monolayer PtTe2 contacted by Ni(100) was studied in ML-r²SCAN+rVV10 with HSE06 band edges (remark: this method failed a lab check), where its φBn equals 0.99 eV.